Estimates for ideal, clean interfaces

Formula; Functional; Remark; Work of separation [J/m²]
Pnma Ni₃B (001) grown on Pnnm NiSb₂ (010); ML-predicted r²SCAN+rVV10; -; 2.87
R3̄m PtCoO₂ (011̄2) grown on Fddd SrN₆ (113); ML-predicted r²SCAN+rVV10; this method failed a lab check: work of separation; 0.82
Fm3̄m YP (100) grown on P4/nmm LaCuOSe (101); ML-predicted r²SCAN+rVV10; this method failed a lab check: work of separation; 1.22
Pnma NdScO₃ (101) grown on Pnma CsPbBr₃ (010); ML-predicted r²SCAN+rVV10; -; 1.07
Pd(111) on HfO2(001) (tetragonal zirconia structure); ML-predicted r²SCAN+rVV10; this method failed a lab check: a work of adhesion's change between two substrates; 1.32
Zr(0001) on InTaO4(010) (wolframite structure); ML-predicted r²SCAN+rVV10; this method failed a lab check: a work of adhesion's change between two substrates; 3.21
F4̄3m GaAs (110) grown on P4̄m2 AlGaAs₂ (100) [zincblende (110)]; ML-predicted r²SCAN+rVV10; -; 1.87
Fm3̄m Pt (100) grown on Pnma Nb₂C (100); ML-predicted r²SCAN+rVV10; -; 4.92
Pmmn Cu3Sn(001) on P213 CoSi(100); ML-predicted r²SCAN+rVV10; -; 2.4
Pm-3m VRh3(100) on R32 Ni3S2(10-11); ML-predicted r²SCAN+rVV10; -; 3.31
Fm-3m LuS(100) on C2/m Ni3Sn4(001); ML-predicted r²SCAN+rVV10; -; 1.63
Pm3̄m Ti₃InN (111) grown on Im3̄m Li (111); ML-predicted r²SCAN+rVV10; -; 2.09